Surrogate-model predictions

Calculations on the 1NN complex of Br substituting for C with the N interstitial in 4H-SiC in P63mc with ML-estimated HSE06 yield a neutral complex dissociation energy of 1.87 eV.

Calculations on Ag on Al's site next to a vacancy of Al in α-Al2O3 with ML-predicted HSE06 yield a binding energy of the neutral pair of 1.31 eV.